Estimated by a model fitted to DFT

AlN, Si(Al)–Sn(Al) complex by ML-predicted DFT-HSE06 => binding energy E_b for Fermi energy at the valence band edge (positive means attraction) -0.5 eV
bixbyite In2O3, K(In)–Mo(In) complex by surrogate DFT-HSE06 => binding energy E_b for (K(In)-Mo(In))^0 formed from K(In)^2- + Mo(In)^2+ (positive means attraction) 1.72 eV
α-quartz SiO2 in P3221, no. 154, Cu(Si)–F(i) complex by ML-estimated DFT-HSE06 => binding energy E_b for Fermi energy at mid-gap (positive means attraction) -0.18 eV
alpha-Al2O3 in R-3c, Be on Al's site next to N on O's site by surrogate DFT-HSE06 => binding energy E_b for (Be(Al)-N(O))^2- formed from Be(Al)^1- + N(O)^1- (positive means attraction) -0.74 eV
2H-WSe2, In(W)–Ti(W) complex by ML-predicted DFT-HSE06 => binding energy E_b for Fermi energy at the valence band edge (positive means attraction) 0.24 eV
Si, Zn(Si)–Cl(i) complex by estimated DFT-HSE06 => binding energy E_b for (Zn(Si)-Cl(i))^1- formed from Zn(Si)^2- + Cl(i)^1+ (positive means attraction) 1.51 eV
Ge, Br(Ge)–Ga(Ge) complex by ML-predicted DFT-HSE06 => binding energy E_b for (Br(Ge)-Ga(Ge))^1+ formed from Br(Ge)^2+ + Ga(Ge)^1- (positive means attraction) 1.06 eV
rhombohedral LaAlO3 in R-3c, C on Al's site next to Ga on O's site by ML-DFT-HSE06 => binding energy E_b for Fermi energy at the conduction band edge (positive means attraction) 1.67 eV
monoclinic HfO2 in P21/c, Zr on Hf's site next to interstitial H by estimated DFT-HSE06 => binding energy E_b for neutral pair from neutral constituents (positive means attraction) 0.21 eV
GaN, Te(N)–Co(i) complex by ML-predicted DFT-HSE06 => binding energy E_b for Fermi energy at the valence band edge (positive means attraction) -1.21 eV
cubic Sc2O3 in Ia-3, no. 206, As(O)–Si(Sc) complex by estimated DFT-HSE06 => binding energy E_b for neutral pair from neutral constituents (positive means attraction) 4.19 eV
MgO in Fm-3m, As on Mg's site next to Li on Mg's site by estimated DFT-HSE06 => binding energy E_b for (As(Mg)-Li(Mg))^2- formed from As(Mg)^1- + Li(Mg)^1- (positive means attraction) -0.2 eV